# Values estimated by a neural network for possibly hypothetical materials (not first-principles results)

Task: estimate the ML-r²SCAN result for ScZn/Ga₂AsSb (001).
Answer: interfacial energy γ -0.55 J/m²

Q: What does ML-r²SCAN give for CoAl on InGaAs2(001)?
A: The interfacial energy γ is 1.38 J/m².

Q: What does ML-r²SCAN give for HfAl3 on GaAs(001)?
A: The interfacial energy γ is 0.90 J/m².

Q: What does ML-r²SCAN give for YRh/4H-SiC (0001)?
A: The interfacial energy γ is 1.28 J/m².

Q: What does ML-r²SCAN give for Ni2B on GaSb(001)?
A: The interfacial energy γ is 1.06 J/m².

Q: What does ML-r²SCAN give for Ca2N on AlGaAs2(110)?
A: The interfacial energy γ is -0.40 J/m².

Task: estimate the ML-r²SCAN result for Lu₅Si₃/Si (110), with segregated Hf.
Answer: interfacial energy γ 0.44 J/m²

Q: What does ML-r²SCAN give for Au₃In/GaP (100)?
A: The interfacial energy γ is 0.53 J/m².

Task: estimate the ML-r²SCAN result for WB₂/BP (110).
Answer: interfacial energy γ 2.35 J/m²

Task: estimate the ML-r²SCAN result for RhAs/Si (110).
Answer: interfacial energy γ 0.00 J/m²

Q: What does ML-r²SCAN give for ErSi/BP (110)?
A: The interfacial energy γ is 0.69 J/m².

Task: estimate the ML-r²SCAN result for Hf₃Rh₅/ZnS (001).
Answer: interfacial energy γ 0.77 J/m²